Estimates for ideal, clean interfaces

Q: What does ML-predicted r2SCAN+rVV10 give for R-3m CuGaO2(01-12) on Fm-3m CrN(100)?
A: The interface separation energy is 2.35 J m⁻².